Q: What does ML-r2SCANh give for Ag2MgGeSe2O2 (space group No. 2) (remark: without LO-TO splitting)?
A: The top optical phonon is 734 cm⁻¹.

Task: estimate the ML-r2SCAN result for YAsO4 (space group P21/c) (remark: without LO-TO splitting).
Answer: top optical phonon 907 cm⁻¹

Task: estimate the ML-r2SCAN+rVV10 result for V2MnSe4S2 (space group No. 160) (remark: without LO-TO splitting).
Answer: top optical phonon 386 cm⁻¹

Task: estimate the ML-r2SCAN result for MnMg3BaN4 (space group No. 8) (remark: without LO-TO splitting).
Answer: top optical phonon 726 cm⁻¹

Q: What does ML-r2SCAN give for Rb2PdO3 (space group C2/m) (remark: without LO-TO splitting)?
A: The top optical phonon is 594 cm⁻¹.

Task: estimate the ML-r2SCAN result for WAlLaO6 (space group No. 149) (remark: without LO-TO splitting).
Answer: top optical phonon 815 cm⁻¹

Q: What does ML-r2SCAN+rVV10 give for Ti3Zr6Hf2Se22 (space group No. 146) (remark: without LO-TO splitting)?
A: The top optical phonon is 283 cm⁻¹.

Q: What does ML-r2SCAN give for ScHS (space group No. 194) (remark: without LO-TO splitting)?
A: The top optical phonon is 1269 cm⁻¹.

Task: estimate the ML-r2SCANh result for TiMg3SrN4 (space group No. 88) (remark: without LO-TO splitting).
Answer: top optical phonon 821 cm⁻¹

Q: What does ML-r2SCAN give for Pt2Cu24Al3MnLa6 (space group No. 107) (remark: without LO-TO splitting)?
A: The top optical phonon is 301 cm⁻¹.

Q: What does ML-r2SCAN give for NH4Sb4F13 (space group I-4) (remark: without LO-TO splitting)?
A: The top optical phonon is 3380 cm⁻¹.

Task: estimate the ML-r2SCAN result for ZnPt5Y4 (space group No. 12) (remark: without LO-TO splitting).
Answer: top optical phonon 202 cm⁻¹